ML-HSE06 hybrid DFT predicts that Ge3N4 (P42/mnm, #136) has a predicted energy gap of 2.97 eV.

ML-HSE06 hybrid DFT predicts that Nb3W(PO4)6 (P1, #1) has a predicted energy gap of 1.03 eV.

ML-HSE06 hybrid DFT predicts that K3OCl (Pnma) has a predicted energy gap of 2.60 eV.

ML-evGW0 gives barium lanthanum beryllium oxide (BaLa2BeO5) (P21/c, #14) a predicted energy gap of 6.14 eV.

ML-HSE06 hybrid DFT gives Li6Mn9O20 (P-1) a predicted energy gap of 2.23 eV.

ML-GW (G0W0@r2SCAN) predicts that potassium zirconium nitride (K2ZrN2) (Ibam, #72) has a predicted energy gap of 3.04 eV.

ML-HSE06 hybrid DFT gives Pd6InTe (P4/mmm) a predicted energy gap of 0.00 eV.

ML-HSE06 hybrid DFT predicts that potassium thallium manganese bromide (KTlMnBr4) (P21/m, #11) has a predicted energy gap of 4.54 eV.